ML-r²SCAN predicts that Al₀.₂₁Si₀.₆₅N₀.₁₄ glass (remark: a learned potential made the glass; the modulus is about 15% above a fully relaxed glass's) has a Young's modulus of 113 GPa.
ML-HSE predicts that the (0001) surface plane of CsPdS₂O₈ (space group P-62m, hexagonal) (from the bulk band edges) has an ionization potential of 6.05 eV.
ML-r2SCAN+rVV10 predicts that Ga(010) deposited on Li₃PO₄(110) (lithiophosphate type) (remark: this method failed a lab check) has a work of separation (WoS) of 0.31 J/m^2.
ML-r2SCAN+rVV10 with HSE06 band edges gives Ru(0001) deposited on AlF₃(10−10) (rhombohedral trifluoride type) a Schottky barrier to the conduction band of 2.78 eV.